Properties predicted by machine learning for possibly hypothetical materials (not simulated directly).

Task: estimate the ML-r²SCAN+U result for the calcium manganese titanium oxide Ca3MnTi2O9 in #164.
Answer: bulk modulus B 195 GPa

Task: estimate the ML-HSE06 hybrid DFT result for a RhPSe(100) slab in #14 (from the bulk band edges).
Answer: E_vac − E_VBM 5.70 eV

Task: estimate the ML-r2SCAN meta-GGA result for the (310) surface of Zn5Al2S8 in I-4m2.
Answer: surface formation energy 0.63 J/m²

Q: What does ML-r²SCAN+rVV10 give for the potassium gadolinium americium telluride K8Gd7AmTe16 in #145?
A: The mh is 1.31 mₑ.